Estimated by a model fitted to DFT

| crystal | method | remark | work of separation [J/m²] |
|---|---|---|---|
| Pm-3m NbIr3(111) on P-31m Ta2N(0001) | estimated r2SCAN+rVV10 | - | 6.1 |
| Fm-3m Ag(111) on Pm-3m Ni3Si(110) | estimated r2SCAN+rVV10 | - | 2.8 |
| Si2N2O(100) grown on IrF3(01-12) | estimated r2SCAN+rVV10 | - | 3.5 |
| Hf(10-11) grown on Li(111) | estimated r2SCAN+rVV10 | - | 1.8 |
| K(110) grown on ScGe2(021) | estimated r2SCAN+rVV10 | - | 1.1 |
| Ba2In2O5(100) grown on Ag3PO4(100) | estimated r2SCAN+rVV10 | - | 2.1 |
| PtGe2(110) grown on VTc(110) | estimated r2SCAN+rVV10 | - | 3.3 |
| cubic GeTe(100) grown on TlAsS2(001) | estimated r2SCAN+rVV10 | - | 0.4 |
| Cs2HgO2(110) grown on Nd2S3(101) | estimated r2SCAN+rVV10 | - | 0.9 |
| P63/mmc LaSeF(10-10) on I4/mmm Ba2ZrO4(001) | estimated r2SCAN+rVV10 | - | 0.9 |
| Co2MnGa(110) grown on PbTe(110) | estimated r2SCAN+rVV10 | this method failed a lab check: work of separation | 1.4 |
| ZrRu(100) grown on YbHg(100) | estimated r2SCAN+rVV10 | - | 3.1 |